Values estimated by a neural network

When BaZnGa3 intermetallic in I4mm is calculated with ML-r²SCAN, the reflectance at 650 nm is 57 %.